Formula; Functional; Remark; Work of separation [J/m²]
Fm-3m Xe(111) on top of I4/m Ti5Se4(110); ML-r²SCAN+rVV10; this method failed a lab check; 0.2
F-43m AlP(110) on Fm-3m Xe(110); ML-r²SCAN+rVV10; this method failed a lab check; 0.1
Pnma PtSi(011) on top of Cm B4C(010); ML-r²SCAN+rVV10; this method failed a lab check; 3.4
I-43d Bi4Ge3O12(110) on top of P63/mmc InSe(0001); ML-r²SCAN+rVV10; this method failed a lab check; 0.2
Fm-3m Cs2TeBr6(100) on top of F-43m ZnSe(100); ML-r²SCAN+rVV10; this method failed a lab check; 0.2
P-62m CaAgP(0001) on top of P-3m1 Li2CeP2(0001); ML-r²SCAN+rVV10; this method failed a lab check; 1.2
P21/c As2Se3(010) on top of I4/mmm Bi2O2Se(103), fit 3; ML-r²SCAN+rVV10; this method failed a lab check; 0.4
I4/mcm FeSn2(110) on top of C2/c Ta2O5(100); ML-r²SCAN+rVV10; this method failed a lab check; 0.8
I-42d ZnSnAs2(110) on top of F-43m BN(110); ML-r²SCAN+rVV10; this method failed a lab check; 0.4
Im-3m Cr(110) on I23 Bi12SnO20(110); ML-r²SCAN+rVV10; this method failed a lab check; 2.7
P63/mmc Ti3Al(10-10) on top of Fm-3m Pb(100); ML-r²SCAN+rVV10; this method failed a lab check; 2.3
P4/mmm MnIr(101) on top of P63/mmc MoSe2(0001); ML-r²SCAN+rVV10; this method failed a lab check; 1.2